{"compound": "Ga3O3P", "space_group": "R-3m, #166", "system": "evaluated at temperature T = 300 K", "method": "ML-r2SCAN", "median vg (heat carriers) [km/s]": 3.5}
{"compound": "AgCd2SbSe2O2", "space_group": "Cm", "system": "at 300 K", "method": "ML-r2SCAN+rVV10", "median vg (heat carriers) [km/s]": 1.4}
{"compound": "PdSe", "space_group": "P42/m", "system": "at 300 K", "method": "ML-r2SCAN", "median vg (heat carriers) [km/s]": 2.0}
{"compound": "Cs2S2", "space_group": "Cmce, #64", "system": "evaluated at temperature T = 300 K", "method": "ML-r2SCAN", "median vg (heat carriers) [km/s]": 1.4}
{"compound": "NaScSe2", "space_group": "R-3m, #166", "system": "evaluated at temperature T = 300 K", "method": "ML-r2SCAN", "median vg (heat carriers) [km/s]": 2.3}
{"compound": "CaInSiH", "space_group": "P3m1", "system": "at 300 K", "method": "ML-r2SCAN", "median vg (heat carriers) [km/s]": 2.4}
{"compound": "Cu2CdSiSe4", "space_group": "I-42m, #121", "system": "evaluated at temperature T = 300 K", "method": "ML-r2SCAN", "median vg (heat carriers) [km/s]": 2.1}
{"compound": "SrP2", "space_group": "Pna21, #33", "system": "evaluated at temperature T = 300 K", "method": "ML-r2SCAN", "median vg (heat carriers) [km/s]": 2.4}
{"compound": "K2ZrV2O8", "space_group": "P-3, #147", "system": "evaluated at temperature T = 300 K", "method": "ML-r2SCAN", "median vg (heat carriers) [km/s]": 2.2}
{"compound": "Sr6Zn2Ni3Mo7O32", "space_group": "P21/c, #14", "system": "evaluated at temperature T = 300 K", "method": "ML-r2SCAN+U", "median vg (heat carriers) [km/s]": 2.4}
{"compound": "Ca2Ti2Co3PdO13", "space_group": "C2/c, #15", "system": "evaluated at temperature T = 300 K", "method": "ML-r2SCAN", "median vg (heat carriers) [km/s]": 3.5}
{"compound": "La3SeO7", "space_group": "P212121, #19", "system": "evaluated at temperature T = 300 K", "method": "ML-r2SCAN+U", "median vg (heat carriers) [km/s]": 2.5}